# Neural-network predictions for known or invented materials (not first-principles results)

We ran ML-r2SCAN+rVV10 on the (40-1) facet of GeSiH3 (C2/m, no. 12) and found that its surface energy is 0.13 J/m2.
When a missing In atom in InAlO3 (R-3, no. 148) (at the allowed chemical potentials that minimize its formation energy) is calculated with ML-r2SCAN with HSE06 band edges (remark: further charges may be stable), the formation energy with Fermi level in mid gap is 4.08 eV.
We ran ML-r2SCAN with HSE06 band edges on RhSn on a Ge (110) substrate (remark: this method failed a lab check) and found that its electron barrier is 0.62 eV.
When Ba2CaMg5Ga3Si2 (P-4m2) is calculated with ML-DFT-r2SCAN, the plasma frequency is 3.42 eV.
We ran ML-DFT-r2SCAN on a crystalline ZrTiC2 electrode on a-HfO2 (remark: a learned potential made the glass; this method failed a lab check) and found that its effective work function is 4.67 eV.
When ZnAg5Ge5SbPd5 (P6_3mc, no. 186) is calculated with ML-DFT-r2SCAN, the energy of formation is -0.16 eV/atom.
We ran ML-r2SCAN+rVV10 on amorphous Si0.51B0.27La0.22O1.48N0.18 (remark: a learned potential made the glass) and found that its Young's modulus is 69 GPa.
We ran ML-r2SCAN with HSE06 band edges on W on the Pr site in Pr6WO12 (R-3, no. 148) (at the allowed chemical potentials that minimize its formation energy) (remark: further charges may be stable) and found that its formation energy with Fermi level in mid gap is -0.66 eV.
When the Pd (110)/1L-WSi2N4 junction is calculated with ML-r2SCAN+rVV10 with HSE06 band edges (remark: this method failed a lab check), the electron barrier is 1.00 eV.
When a Mn5Ge3 (0001) contact on RbErO2 (0001) is calculated with ML-r2SCAN+rVV10 with HSE06 band edges (remark: this method failed a lab check; 4f levels left out), the electron barrier is 3.22 eV.
When the (110) facet of WZn4Pt (F-43m, no. 216) is calculated with ML-DFT-r2SCAN, the work function is 4.51 eV.
When the Tl (0001)/1L-BiOCl junction is calculated with ML-r2SCAN+rVV10, the unrelaxed work of separation is 0.33 J/m².
When ZnO/Al0.75Ga0.25N on ZnO(0001) is calculated with ML-HSE06 + SOC (remark: this method failed a lab check), the electron barrier from the first layer into the second is 1.22 eV.
When FrBiO2 (R-3m, no. 166) is calculated with ML-DFT-HSE06, the predicted band gap is 2.63 eV.
When In0.0625Al0.5Ga0.4375As/GaP0.375Sb0.625 on InP(110) is calculated with ML-HSE06 + SOC (remark: this method failed a lab check), the electron barrier from the first layer into the second is 0.18 eV.
When the (131) facet of OsAs4 (C2/m, no. 12) is calculated with ML-DFT-r2SCAN, the surface energy is 1.09 J/m2.
When FePaO4 (C2/m, no. 12) is calculated with ML-HSE06, on the structure from r2SCAN+U, the electronic permittivity is 5.12.
When Lu3MgRu2 (P4/mmm, no. 123) is calculated with ML-DFT-r2SCAN, the bulk modulus is 80 GPa.
We ran ML-r2SCAN+rVV10 on the (121) surface of Cs3NaBi2 (Ibam) and found that its surface energy is 0.26 J/m2.
We ran ML-DD-RSH-CAM on Pm on Mg's site in MgZnSeS (R3m) (remark: further charges may be stable; 4f levels left out) and found that its transition level above valence band (+1/0) is 3.55 eV.
We ran ML-DFT-r2SCAN on NaLi2ErO3 (P21/c) (remark: 4f levels left out) and found that its predicted band gap is 4.95 eV.
When the (101) facet of C16H18O8Zn (C2, no. 5) (from the bulk band edges) is calculated with ML-DFT-r2SCAN, the ionization energy is 6.23 eV.
We ran ML-DFT-r2SCAN on a Ti3Rh electrode on a-ZrO2 (remark: a learned potential made the glass; this method failed a lab check) and found that its effective work function is 3.76 eV.
When Sc5Zn4In (P4/mmm, no. 123) is calculated with ML-DFT-r2SCAN, the predicted band gap is 0.00 eV.